Al$_{4}$Be$_{2}$Ru (Cmmm, no. 65) by ML-r2SCAN -> resistivity times mean free path along best axis 15 ×10⁻¹⁶ Ω m²
NbPt$_{3}$Si (P4/mbm, no. 127) by ML-r2SCAN -> resistivity times mean free path along best axis 12 ×10⁻¹⁶ Ω m²
In6FeAl2 (P-62m) by ML-r2SCAN -> resistivity times mean free path along best axis 14 ×10⁻¹⁶ Ω m²
AsS$_{3}$Ti$_{2}$ (Cc, no. 9) by ML-r2SCAN -> resistivity times mean free path along best axis 22 ×10⁻¹⁶ Ω m²